Estimated by a model fitted to DFT

* trigonal Pd3P2S8 (0001)/rhombohedral RbYS2 (0001) interface: surrogate r2SCAN+rVV10 work of separation W_sep 0.31 J m-2
* L12 ScRh3 (100)/rhombohedral KLaO2 (0001) interface: surrogate r2SCAN+rVV10 (remark: this method failed a lab check: work of separation) work of separation W_sep 0.61 J m-2
* orthorhombic Sc2Te3 (001)/rhombohedral KTbS2 (10-14) interface: surrogate r2SCAN+rVV10 work of separation W_sep 0.54 J m-2
* P6/mmm LaZn5(0001) on Ibam Ti6Ge5(110): surrogate r2SCAN+rVV10 work of separation W_sep 2.77 J m-2
* hexagonal Mg (10-11)/rhombohedral MgTiO3 (10-14) interface: surrogate r2SCAN+rVV10 (remark: this method failed a lab check: work of separation) work of separation W_sep 1.19 J m-2
* tetragonal Mo5Si3 (110)/monoclinic SrBi2O4 (100) interface: surrogate r2SCAN+rVV10 (remark: this method failed a lab check: work of separation) work of separation W_sep 1.15 J m-2
* C15 HfMo2 (110)/bcc W (100) interface: surrogate r2SCAN+rVV10 work of separation W_sep 5.81 J m-2
* Pnna BiTaO4(100) on P4/mbm KAlF4(102): surrogate r2SCAN+rVV10 work of separation W_sep 0.64 J m-2
* zinc-blende AlSb (110)/cubic CuCl (110) interface: surrogate r2SCAN+rVV10 work of separation W_sep 0.53 J m-2
* tetragonal V5Si3 (100)/cubic RbCl (100) interface: surrogate r2SCAN+rVV10 (remark: this method failed a lab check: work of separation) work of separation W_sep 0.75 J m-2
* CsCl-type PrCd (100)/cubic Cu3NbSe4 (100) interface: surrogate r2SCAN+rVV10 (remark: this method failed a lab check: work of separation) work of separation W_sep 2.15 J m-2
* Pb (001) coating on Nb2O5 (111): surrogate r2SCAN+rVV10 (remark: this method failed a lab check: a work of adhesion's change between two substrates) work of separation W_sep 0.42 J m-2